Neural-network predictions for possibly hypothetical materials (not simulated directly).

With ML-HSE06, we obtain for Bi₂Ti₃Hf₃O₁₅ (Pbcn) an estimated band gap of 4.28 eV.
With ML-r²SCAN, we obtain for a-Ta₀.₄₃Zn₀.₃₉Te₀.₁₈O₁.₈₂₅ (remark: a learned potential made the glass) a static dielectric constant ε0 of 17.2.